Machine-learning estimates for real and hypothetical materials (not simulated directly):

NaMoF₄ (P2₁/c)
functional: ML-r2SCAN+U and HSE06
total (electronic + ionic) dielectric constant: 5.01

Hf₉Cr₂SiAu₃C₆ (P6₃/mmc)
functional: ML-r2SCAN+rVV10
shear modulus: 97 GPa